Estimated by a model fitted to DFT

crystal, theory, remark, work of separation [J m-2]
MoO2(001) [P42/mnm] grown on HfTe2(0001) [P-3m1], ML-r2SCAN+rVV10, -, 0.76
Ni(111) on TiSi2(001) (C49 structure), ML-r2SCAN+rVV10, "this method has passed no lab check, and failed one on pairs that react", 4.3
Ti2AlC(0001) [P63/mmc] grown on Pt(110) [Fm-3m], ML-r2SCAN+rVV10, -, 5.89
Cu(110) [Fm-3m] grown on ScCl3(0001) [R-3], ML-r2SCAN+rVV10, this method failed a lab check: work of separation, 0.38
I41/amd YSi2(103) on R-3m Ca2PI(10-14), ML-r2SCAN+rVV10, this method failed a lab check: work of separation, 0.64
Fm-3m Co(111) on C2/m Ga2O3(100), ML-r2SCAN+rVV10, this method failed a lab check: work of separation, 1.02
Co2FeSi(110) [Fm-3m] grown on YPd3(111) [Pm-3m], ML-r2SCAN+rVV10, -, 3.38
LaCd(100) [Pm-3m] grown on YRh2(100) [Fd-3m], ML-r2SCAN+rVV10, -, 3.46